Estimates, from a fitted model

# ML-estimated band gap [electron-volts]; ML-estimated bulk modulus B [GPa]
CdLi2(PTe3)2 1.33, 24
cubic Al0.9Ga0.1P (F-43m, No. 216) 2.46, 90
LaMnAs0.97P0.03O (P4/nmm) 1.05, 71
KFeSe2O6 2.62, 37
NiO0.99S0.01 3.74, 190
Sr2Mn(SeO)2 0.95, 65
Ag3In2GaSe6 1.44, 47
Cs2Ag2B10O17 3.74, 40
triclinic Te0.77Se0.23 (P1, No. 1) 0.62, 20
Sr3Er2(PS4)4 3.14, 38
SrGaAgTe3 1.10, 32
As0.09P0.91 0.44, 27
Cs2AgBiI2.9Br3.1 2.06, 21
Al0.6Ga0.4CuTe2 1.61, 52
Mn2In1.95Sm0.05O7 2.09, 240
Ge0.25Sn0.75Te 0.34, 34
FeCoMo3O8 1.08, 150
CsNd2I5 0.99, 16
Ni0.95Sr0.05P2H2O7 5.10, 60
Ca2TaAs3 0.85, 52
As2Li2Se6Sn 1.32, 27
BaHf0.5Zr0.5N2 1.99, 100
Pd0.9Pt0.1Se2 0.55, 45
Lu0.5Fe2P3B0.5O12 3.20, 78
Cs2SnBr0.08Cl5.92 4.58, 10
AgMg2AlTe4 2.45, 42
BaPr2Te5O14 3.59, 51
K4NdSb3Te6S2 0.90, 23
Cu0.7Ni0.3O 1.43, 110
Tb2MgSe4 2.41, 60
InK3Se5Sn2 1.89, 20
SrLa2Co2S7 0.97, 67